Task: estimate the ML-r²SCAN + spin-orbit coupling result for CsBaAgBrCl5 (Pm).
Answer: magnitude of the conduction-band spin splitting 0 meV

Q: What does ML-r²SCAN + spin-orbit coupling give for AgH2As3O9 (P-1)?
A: The magnitude of the conduction-band spin splitting is 0 meV.

Q: What does ML-r²SCAN + spin-orbit coupling give for W3ThRb2O12 (C2/c)?
A: The magnitude of the conduction-band spin splitting is 0 meV.

Q: What does ML-r²SCAN + spin-orbit coupling give for MnCd2Bi3H3O9 (Pc)?
A: The magnitude of the conduction-band spin splitting is 40 meV.

Q: What does ML-r²SCAN + spin-orbit coupling give for Na2GeTeN6 (R3)?
A: The magnitude of the conduction-band spin splitting is 2 meV.

Q: What does ML-r²SCAN + spin-orbit coupling give for Rb2S2 (P-62m)?
A: The magnitude of the conduction-band spin splitting is 0 meV.

Q: What does ML-r²SCAN + spin-orbit coupling give for ordered ScAgBr3.5Cl0.5 (Cmm2)?
A: The magnitude of the conduction-band spin splitting is 0 meV.

Task: estimate the ML-r²SCAN + spin-orbit coupling result for Cd2AtBr3 (R-3m).
Answer: magnitude of the conduction-band spin splitting 0 meV

Task: estimate the ML-r²SCAN + spin-orbit coupling result for Rb3Fr2AtO6 (C2/m).
Answer: magnitude of the conduction-band spin splitting 0 meV

Task: estimate the ML-r²SCAN + spin-orbit coupling result for Ag3PoS3I (R3m).
Answer: magnitude of the conduction-band spin splitting 68 meV

Q: What does ML-r²SCAN + spin-orbit coupling give for NbTlV2O8 (Immm)?
A: The magnitude of the conduction-band spin splitting is 0 meV.

Q: What does ML-r²SCAN + spin-orbit coupling give for Ge6H8ClNO (P21/c)?
A: The magnitude of the conduction-band spin splitting is 0 meV.

Task: estimate the ML-r²SCAN + spin-orbit coupling result for Sc2Lu4S9 (Cmc21).
Answer: magnitude of the conduction-band spin splitting 0 meV

Task: estimate the ML-r²SCAN + spin-orbit coupling result for Ag2CaSiTe2S2 (P2/c).
Answer: magnitude of the conduction-band spin splitting 0 meV

Task: estimate the ML-r²SCAN + spin-orbit coupling result for ZrCsBO4 (Pna21).
Answer: magnitude of the conduction-band spin splitting 0 meV

Q: What does ML-r²SCAN + spin-orbit coupling give for Se7H12ClNO6 (P-1)?
A: The magnitude of the conduction-band spin splitting is 0 meV.